Learned estimates of DFT results for materials that may not exist:

ML-rev-vdW-DF2 run on Nd3Y3Zr2Sc2N8 (space group Cmme, #67) finished: E_f = -1.6 eV/atom